Estimates, from a fitted model

Table. ML-estimated refractive index n.
CaBa2H8Cl6O12 1.58
monoclinic CeTlS2 (P21/c, No. 14) 2.58
Pr3Si2Se8Cl 2.68
Mg0.056Hf0.056Al0.8436La0.0444N 2.21
Nb0.6Ta0.4BO4 2.25
Ca2SeO5 1.68
Ti2P3HC3O18 1.72
Zn0.6Be0.4Se 2.43